All results below come from a machine-learned surrogate that estimates what the named method would give; none is a calculation or measurement. Some random noise has been added.

We report the surrogate HSE06 neutral-pair binding energy for the nearest-neighbour configuration of one Li atom in place of a host Si atom and Na on a host lattice site in silicon as about 2.6 eV.
According to surrogate HSE06, the pairing energy (isolated neutral defects minus neutral pair, positive if bound) for Cr on the Si sublattice with W substituting for Si as its nearest neighbour in silicon equals 1.7 eV.
Within the surrogate HSE06 approximation, the total cluster binding energy for the vacancy-dopant cluster TeCV in Si (remark: all defects neutral) takes the value 4.07 eV.
We report the surrogate HSE06 full dissociation energy (cost of separating the cluster into a vacancy and individual dopants, all neutral) for a monovacancy with two B and two Te substituted in its first shell in Si (Fd-3m) as 7.6 eV.
When the Na interstitial and one Sr atom in place of a host Si atom side by side in Si (Fd-3m) is treated with surrogate HSE06, the neutral-pair binding energy is 2.55 eV.
We consider the Na_Ge substitutional defect and substitutional Sn on the Ge site in adjacent positions in the SiGe, ordered as zinc blende (the real alloy is random) lattice (remark: all defects neutral), for which the surrogate HSE06 defect-pair binding energy is 0.16 eV.
In this work, the association energy (energy released on pairing, with all species neutral) for a defect pair in silicon with Ba on a host lattice site next to the N_i defect at the surrogate HSE06 level is 2.0 eV.
